Surrogate-model predictions

ML-estimated r2SCAN+rVV10 predicts that LaAlO3(11−20) (rhombohedral perovskite structure) covered by Ni(001) (remark: this method failed a lab check: a work of adhesion's change between two substrates) has a work of separation (WoS) of 1.6 J m⁻².
ML-estimated r2SCAN+rVV10 gives CaWO4(112) (scheelite structure) covered by La(001) (remark: this method failed a lab check: a work of adhesion's change between two substrates) a work of separation (WoS) of 1.2 J m⁻².
ML-estimated r2SCAN+rVV10 predicts that CaPtO3(110) (Cmcm) grown on PbS(110) (Fm-3m) has a work of interfacial separation of 1.2 J m⁻².
ML-estimated r2SCAN+rVV10 predicts that Pm-3m TaIr3(100) on P63/mmc Zr(10-10) has a work of interfacial separation of 5.9 J m⁻².
ML-estimated r2SCAN+rVV10 predicts that W(110) (Im-3m) grown on AuSn4(001) (Ccce) has a work of interfacial separation of 2.8 J m⁻².
ML-estimated r2SCAN+rVV10 gives Sr3Sn2O7(100) (Cmcm) grown on NaBr(100) (Fm-3m) a work of interfacial separation of 0.8 J m⁻².
ML-estimated r2SCAN+rVV10 gives Fd-3m LaNi2(110) on Pm-3m ScPt(110) a work of interfacial separation of 2.6 J m⁻².
ML-estimated r2SCAN+rVV10 gives NdGa2(0001) (P6/mmm) grown on V6Si5(110) (Ibam) a work of interfacial separation of 3.1 J m⁻².